Surrogate-model predictions

orthorhombic V$_{3}$B$_{4}$(001) on a hexagonal Co(0001) substrate by surrogate r²SCAN+rVV10 -> ideal work of separation 4.9 J m-2
Pm-3m NdZn(111) on Fm-3m PtIn2(111) by surrogate r²SCAN+rVV10 -> ideal work of separation 2.3 J m-2
hexagonal Ti$_{2}$InN(0001) on an orthorhombic IrSi(011) substrate by surrogate r²SCAN+rVV10 -> ideal work of separation 4.8 J m-2
cubic CoGa(110) on a 1T-PdTe$_{2}$(0001) substrate by surrogate r²SCAN+rVV10 -> ideal work of separation 1.4 J m-2
Fm-3m ErAs(100) on Cmcm CrB(111) by surrogate r²SCAN+rVV10 -> ideal work of separation 2.2 J m-2
L21 Co$_{2}$FeAl(111) on a cubic RbBr(110) substrate by surrogate r²SCAN+rVV10 (remark: this method failed a lab check: work of separation) -> ideal work of separation 0.5 J m-2
cubic HfB$_{12}$(111) on a cubic HoTl(111) substrate by surrogate r²SCAN+rVV10 -> ideal work of separation 3.8 J m-2
Pd(001)/fluorite-type NiSi$_{2}$(110) interface by surrogate r²SCAN+rVV10 (remark: this method has passed no lab check, and failed one on pairs that react) -> ideal work of separation 4.1 J m-2
tetragonal Zr$_{2}$Ni(101) on a tetragonal BaNb$_{4}$O$_{6}$(001) substrate by surrogate r²SCAN+rVV10 -> ideal work of separation 2.6 J m-2
tetragonal MoO$_{2}$(101) on a hexagonal MnTe(10$\bar{1}$2) substrate by surrogate r²SCAN+rVV10 (remark: this method failed a lab check: work of separation) -> ideal work of separation 1.3 J m-2
tetragonal CuGaSe$_{2}$(110) on a tetragonal Sr$_{2}$ZnN$_{2}$(001) substrate by surrogate r²SCAN+rVV10 -> ideal work of separation 0.5 J m-2
anti-ThCr2Si2-type Gd$_{2}$BiO$_{2}$(101) on an orthorhombic InS(100) substrate by surrogate r²SCAN+rVV10 (remark: this method failed a lab check: work of separation) -> ideal work of separation 0.9 J m-2
tetragonal CoGa$_{3}$(001) on a cubic TiNiSn(110) substrate by surrogate r²SCAN+rVV10 (remark: this method failed a lab check: work of separation) -> ideal work of separation 2.9 J m-2
orthorhombic Ir$_{2}$Si(001) on a cubic DyH$_{2}$(111) substrate by surrogate r²SCAN+rVV10 -> ideal work of separation 3.1 J m-2
monoclinic CuAl(10$\bar{1}$) on an orthorhombic ZrSi(111) substrate by surrogate r²SCAN+rVV10 -> ideal work of separation 2.5 J m-2
orthorhombic SrGa$_{2}$Te$_{4}$(010) on a fluorite-type HgF$_{2}$(111) substrate by surrogate r²SCAN+rVV10 -> ideal work of separation 1 J m-2
L12 VRh$_{3}$(111) on a hexagonal Ti(0001) substrate by surrogate r²SCAN+rVV10 -> ideal work of separation 5.4 J m-2
cubic Ir(111) on a C15 MgCu$_{2}$(100) substrate by surrogate r²SCAN+rVV10 -> ideal work of separation 3.8 J m-2
P4/nmm HfSiS(001) on Pnma Ir2Si(100) by surrogate r²SCAN+rVV10 -> ideal work of separation 1.8 J m-2
tetragonal MoSi$_{2}$(001) on a cubic Rb$_{2}$TeCl$_{6}$(100) substrate by surrogate r²SCAN+rVV10 (remark: this method failed a lab check: work of separation) -> ideal work of separation 0.4 J m-2
orthorhombic AlGaN$_{2}$(010) [wurtzite (10-10)] on a monoclinic BiVO$_{4}$(110) substrate by surrogate r²SCAN+rVV10 -> ideal work of separation 1 J m-2
P63/mmc Co(10-10) on Cmcm YGe(001) by surrogate r²SCAN+rVV10 -> ideal work of separation 2.9 J m-2
cubic LuPd(110) on an orthorhombic Si$_{2}$N$_{2}$O(110) substrate by surrogate r²SCAN+rVV10 (remark: this method failed a lab check: work of separation) -> ideal work of separation 2.8 J m-2
cubic LaPt$_{2}$(100) on a hexagonal NbSe$_{2}$(0001) substrate by surrogate r²SCAN+rVV10 -> ideal work of separation 1.7 J m-2
P63/mcm Zr5Al3C(10-10) on Pm-3m RbGeI3(110) by surrogate r²SCAN+rVV10 (remark: this method failed a lab check: work of separation) -> ideal work of separation 1.2 J m-2
chalcopyrite CuAlTe$_{2}$(110) on a tetragonal AgInSe$_{2}$(110) substrate by surrogate r²SCAN+rVV10 -> ideal work of separation 1 J m-2
Pnnm NiSb2(101) on P63/mmc CuS(0001) by surrogate r²SCAN+rVV10 -> ideal work of separation 1 J m-2
tetragonal TlInTe$_{2}$(110) on an orthorhombic MgB$_{4}$(001) substrate by surrogate r²SCAN+rVV10 -> ideal work of separation 1.3 J m-2
MAX-phase Zr$_{2}$InN(0001) on an orthorhombic PtSi(101) substrate by surrogate r²SCAN+rVV10 -> ideal work of separation 4.3 J m-2
fcc Pd(110) on an orthorhombic Pt$_{3}$Ge$_{2}$(100) substrate by surrogate r²SCAN+rVV10 -> ideal work of separation 3.7 J m-2
bcc Ta(100) on a chalcopyrite AgGaTe$_{2}$(103) substrate by surrogate r²SCAN+rVV10 (remark: this method failed a lab check: work of separation) -> ideal work of separation 2.7 J m-2
hexagonal Tb(10$\bar{1}$0) on a hexagonal GaN(11$\bar{2}$0) substrate by surrogate r²SCAN+rVV10 (remark: this method failed a lab check: work of separation) -> ideal work of separation 3.1 J m-2